Machine-learning estimates, not calculations

Calculations on YP (100) (Fm-3m)/Ti (0001) (P6₃/mmc) with ML-r2SCAN+rVV10 yield a work of separation of 2.5 J/m².
With ML-r2SCAN+rVV10, we obtain for Fd-3m SrPd2(111) on P63/mmc Ti2GaC(0001) a work of separation of 2.73 J/m².
With ML-r2SCAN+rVV10, we obtain for TiRe (111) (Pm-3m)/Cr₅B₃ (001) (I4/mcm) a work of separation of 5.66 J/m².
With ML-r2SCAN+rVV10, we obtain for CoAl (110) (Pm-3m)/AlF₃ (10-14) (R-3c) (remark: this method failed a lab check: work of separation) a work of separation of 0.6 J/m².
Calculations on Cu₂CdSiS₄ (110) (Pmn2₁)/GeSe (100) (Pnma) with ML-r2SCAN+rVV10 yield a work of separation of 0.32 J/m².
Calculations on Cu (111) (Fm-3m)/AgScSe₂ (10-10) (P-3m1) with ML-r2SCAN+rVV10 (remark: this method failed a lab check: work of separation) yield a work of separation of 1.58 J/m².
With ML-r2SCAN+rVV10, we obtain for AgMg (110) on ZrSiO₄ (100) (remark: this method failed a lab check: a work of adhesion's change between two substrates) a work of separation of 0.86 J/m².
Calculations on Pd₁₆S₇ (110) (I-43m)/MgAg (110) (Pm-3m) with ML-r2SCAN+rVV10 yield a work of separation of 2.62 J/m².